## bilayer of Ta2Te3
ML-r²SCAN+rVV10 results
remark: this method failed a lab check
work of separation: 0.35 J/m²

## bilayer of BGeTe
ML-r²SCAN+rVV10 results
remark: this method failed a lab check
work of separation: 0.29 J/m²

## bilayer of PdC4N2H8O4
ML-r²SCAN+rVV10 results
remark: this method failed a lab check
work of separation: 0.40 J/m²

## bilayer of Hg3AsSe4I
ML-r²SCAN+rVV10 results
remark: this method failed a lab check
work of separation: 0.31 J/m²

## bilayer NbTe2
ML-r²SCAN+rVV10 results
remark: this method failed a lab check
work of separation: 0.45 J/m²

## bilayer of AlPSe3
ML-r²SCAN+rVV10 results
remark: this method failed a lab check
work of separation: 0.25 J/m²

## bilayer of Ca3Cu2O4Br2
ML-r²SCAN+rVV10 results
remark: this method failed a lab check
work of separation: 0.30 J/m²

## bilayer of CuSe
ML-r²SCAN+rVV10 results
remark: this method failed a lab check
work of separation: 0.37 J/m²

## bilayer of TaIrTe4
ML-r²SCAN+rVV10 results
remark: this method failed a lab check
work of separation: 0.35 J/m²

## bilayer of NbOBr2
ML-r²SCAN+rVV10 results
remark: this method failed a lab check
work of separation: 0.23 J/m²

## black selenium bilayer
ML-r²SCAN+rVV10 results
remark: this method failed a lab check
work of separation: 0.30 J/m²

## bilayer of FeSBr
ML-r²SCAN+rVV10 results
remark: this method failed a lab check
work of separation: 0.24 J/m²